Estimated by a model fitted to DFT

ML-r2SCAN run on Sc2O3, +1 state of Mn on the Sc site paired with a Sc vacancy, bixbyite finished: long-range migration barrier = 2.99 eV
ML-HSE06 run on monoclinic HfO2, interstitial Mn next to interstitial O finished: binding energy with the Fermi level at the host's own trapped hole's level = -1.82 eV
ML-HSE06 run on α-quartz SiO2 (P3221), P-on-Si substitution as a nearest neighbour of an extra Si atom between lattice sites (remark: shallow levels aren't counted) finished: ε(+3/+1) referenced to the valence band edge = 2.48 eV
ML-HSE06 run on monoclinic Ga2O3, Sn_Ga-W_Ga pair (remark: shallow levels aren't counted) finished: +3/+2 thermodynamic level (from VBM) = 2.05 eV